None of the values below was calculated or measured; each is a machine-learned estimate of what the named method would yield. Some random noise has been added.

For the Co(0001)/Al-terminated V$_{2}$AlC(0001) interface after the addition of 9.9 Mn atoms per square nanometre (remark: not checked against measurements), we find the estimated DFT-r2SCAN separation energy per unit area (after relaxation, impurity kept on the side that minimizes the energy) to be about 3.8 J/m2.
The work of separation (relaxed separated slabs minus the joined interface, per unit area, with the impurity on its preferred side) for the CoAl(110)/Ta-terminated tungsten carbide-type TaN(10$\bar{1}$1) boundary decorated with Mg at 6.7 atoms per nm² (remark: this method has passed no lab check, and failed one on pairs that react), according to estimated r²SCAN+rVV10, is about 2.0 J/m2.
For TaC(001) covered first with O at 3.7 atoms per nm² and then with Sn(100) (remark: this method has passed no lab check, and failed one on pairs that react), the relaxed work of adhesion at the estimated r²SCAN+rVV10 level of theory is 0.8 J/m2.
The estimated r²SCAN+rVV10 work of separation (relaxed, with the impurity staying on whichever surface gives the lower energy) for the Mg(0001)/NbC(001) boundary decorated with 1.08 ML of Cr (remark: this method has passed no lab check, and failed one on pairs that react) is 2.47 J/m2.
For Cu(001) deposited over 0.56 ML of Cl on CoSi(110) (remark: not checked against measurements), the estimated DFT-r2SCAN work of separation (relaxed separated slabs minus the joined interface, per unit area, with the impurity on its preferred side) is 0.6 J/m2.
We consider the Nb(110)/polar orthorhombic hafnia-type ZrO$_{2}$(100) interface with 7.8 atoms/nm² of Al (remark: this method failed a lab check: a work of adhesion's change between two substrates), for which the estimated r²SCAN+rVV10 work of separation after relaxation is 1.78 J/m2.
The entry for the interface between Cu(111) and baddeleyite-type ZrO$_{2}$($\bar{1}$11) containing 7.9e14 B atoms per square centimetre (remark: not checked against measurements) records the estimated DFT-r2SCAN interfacial work of separation (both surfaces relaxed, impurity retained by the one that binds it more strongly) as 0.9 J/m2.
Result for the Ba(110)/Sc$_{2}$O$_{3}$(110) interface with 5.1e14 B atoms per square centimetre (remark: this method failed a lab check: a work of adhesion's change between two substrates), estimated r²SCAN+rVV10 level, relaxed work of separation: about 0.9 J/m2.
If you need the work of separation (relaxed separated slabs minus the joined interface, per unit area, with the impurity on its preferred side) for Pt(111) on AlF$_{3}$(01$\bar{1}$2) with Ti impurities at 1.2e15 cm⁻² between them (remark: this method failed a lab check: a work of adhesion's change between two substrates), estimated r²SCAN+rVV10 gives 0.71 J/m2.
We consider an interface holding 9.2 atoms/nm² of S between Pt(111) and LaInO$_{3}$(001) (remark: this method failed a lab check: a work of adhesion's change between two substrates), for which the estimated r²SCAN+rVV10 relaxed interfacial work of separation is 0.7 J/m2.
Property: work of separation after relaxation; system: Ir(111) bonded to OsO$_{2}$(110) with 2/3 ML of P in between (remark: this method has passed no lab check, and failed one on pairs that react); estimated r²SCAN+rVV10 value: 1.9 J/m2.
In estimated DFT-r2SCAN, the work of separation associated with B-terminated AlB$_{2}$(0001) covered first with S at a dose of 1.1e15 cm^-2 and then with Cd(0001) (remark: not checked against measurements) is 0.12 J/m2.
With estimated r²SCAN+rVV10, the relaxed film-substrate work of separation for a film of Au(111) on Ta-terminated Ta$_{2}$N(0001) with 1.3e15 Cl atoms per square centimetre at the interface (remark: this method has passed no lab check, and failed one on pairs that react) is about 0.5 J/m2.
For a system consisting of Mg(0001) on B-terminated MgB$_{2}$(0001) with C at an areal density of 10.5 nm^-2 between them (remark: this method has passed no lab check, and failed one on pairs that react), the estimated r²SCAN+rVV10 film-substrate work of separation (including relaxation, with the impurity remaining on the surface where it is more stable) is about 2.1 J/m2.
The estimated r²SCAN+rVV10 data give the relaxed separation work (lower of the values for leaving the impurity on the film or on the substrate) for the Re(0001)/MoO$_{2}$($\bar{1}$01) boundary decorated with B at a coverage of 0.23 ML (remark: this method has passed no lab check, and failed one on pairs that react) as 2.4 J/m2.
Evaluating the work of separation (relaxed separated slabs minus the joined interface, per unit area, with the impurity on its preferred side) for TaN-terminated tungsten carbide-type TaN(10$\bar{1}$1) coated with W(110), with 13.3 atoms of Zr per square nanometre at the boundary (remark: this method has passed no lab check, and failed one on pairs that react) with estimated r²SCAN+rVV10 gives about 3.95 J/m2.
Applied to the Bi(0001)/TiSi(210) interface after the addition of an amount of O equivalent to 1/2 ML (remark: this method has passed no lab check, and failed one on pairs that react), estimated r²SCAN+rVV10 gives the relaxed interfacial work of separation as 0.8 J/m2.
